The following values are all machine-learning estimates of the named functional's results, rather than calculations or measurements. Some random noise has been added.

Within the surrogate HSE06 approximation, the neutral binding energy (referenced to the two isolated neutral defects, positive if pairing is favoured) for Se on the O sublattice next to vanadium at a site normally held by Al in θ-Al2O3 takes the value 0.2 eV.
Estimated neutral-state binding energy for Co occupying one Te site paired with F at a site normally held by Mo at nearest-neighbour distance in monolayer MoTe2 (surrogate HSE06): 3.51 eV.
We consider zinc-blende BAs with the Sn-on-B substitution sitting right next to a single Ti interstitial, for which the surrogate HSE06 pair dissociation energy (energy needed to split the neutral pair into isolated neutral defects) is 0.0 eV.
For MgO(001) (rock salt structure) covered first with 1.17 ML of F and then with Ba(110) (remark: this method failed a lab check: a work of adhesion's change between two substrates), surrogate r2SCAN+rVV10 gives the relaxed adhesion energy (work per area to split the interface, minimized over which surface keeps the impurity) as 0.5 J/m2.
Within the surrogate r2SCAN approximation, the best-site segregation energy for Nb at an interstitial site at the plane of contact between amorphous Ga0.9Al0.1O1.5 and Si(001) (remark: an idealized interface; a learned potential made the glass) takes the value about -0.1 eV.
For reference, the surrogate r2SCAN relaxed adhesion energy (work per area to split the interface, minimized over which surface keeps the impurity) for the NiAl(110)-on-rhenium diboride-type ReB2(10-10) interface carrying 3.5 atoms of S per square nanometre (remark: not checked against measurements) is about 1.1 J/m2.
The entry for a single Ga3V defect in germanium after capturing one Nb atom in an interstitial position records the surrogate HSE06 sequential binding energy (energy with which the preformed neutral cluster holds one further neutral interstitial) as 2.9 eV.
For Nb(110) on HfSiO4(101) (zircon structure) with 0.77 ML of Mn between them (remark: not checked against measurements), the impurity-modified work of separation expected from surrogate r2SCAN is about 1.9 J/m².
In this work, the binding energy (cost of moving the two defects far apart, all species neutral) for In0.5Ga0.5As, with In and Ga in alternate (001) planes (the real alloy is mostly random) containing Sb occupying one As site and a vacant In site as nearest neighbours at the surrogate HSE06 level is about 0.80 eV.
The surrogate HSE06 binding energy (neutral pair relative to its separate neutral parts, positive if bound) for As on the O sublattice immediately neighbouring the O interstitial in fluorite CeO2 is about 1.4 eV.
Estimated neutral-state binding energy for a pair of adjacent defects in germanium comprising Pd occupying one Ge site and an interstitial Hf atom (surrogate HSE06): 2.3 eV.
Surrogate HSE06 | Co at an interstitial site next to one Cr atom in an interstitial position in anatase TiO2 | binding energy (energy released when two neutral defects form a neutral pair) | 0.2 eV
For the vanadium interstitial placed at the HfGe-on-SiGe(001) interface (remark: an idealized interface), the surrogate r2SCAN bulk-to-interface segregation energy is -2.2 eV.
Note that the surrogate r2SCAN+rVV10 relaxed work of adhesion for a film of TiN(001) on pseudobrookite-type Ta3N5(110) with O at 1/4 monolayer coverage at the interface (remark: this method failed its lab check) is about 1.5 J/m².
Modelling a defect pair in quartz-type GeO2 with the Ga_Ge substitutional defect next to an interstitial Sc atom with surrogate HSE06, one finds that the neutral-pair binding energy is 5.3 eV.
In the case of the vacancy-centred P2V cluster in Ge with one B atom in an interstitial position attached, the trapping energy (energy released when the neutral cluster binds one more neutral interstitial) from surrogate HSE06 is 4.6 eV.
